- Ba2Eu3Br5F5 (001) (Cm): ML-r2SCAN ionization potential 2.64 eV
- NaIn5I6 (C2/m), (20-1) surface: ML-r²SCAN+rVV10 ionization potential 4.93 eV
- Sr3FeF8 (R-3), (0001) surface: ML-r2SCAN ionization potential 3.87 eV
- Be2V(PO4)2 (0001) (P-3c1): ML-r²SCAN+U ionization potential 4.56 eV
- PbTm2Se4 (103) (I-42d): ML-r2SCAN (remark: 4f levels left out) ionization potential 5.33 eV
- AgCr2F7 (010) (Pnma): ML-r2SCAN ionization potential 5.88 eV
- hafnium diselenide (HfSe2) (P63/mmc), (0001)-oriented surface: ML-r2SCAN ionization potential 6.01 eV
- Ca5Si2N6 (211) (P4/nnc): ML-r2SCAN ionization potential 2.63 eV
- Ti3Re2BrO15 (C2/c), (010) surface: ML-r2SCAN ionization potential 7.28 eV
- ordered Mg0.5Hg0.25Zn0.25S (100) (I-4): ML-r2SCAN ionization potential 6.45 eV
- VRhSn (100) (F-43m): ML-r2SCAN ionization potential 4.13 eV
- LiYSeS (20-25) (R3m): ML-r2SCAN ionization potential 5.41 eV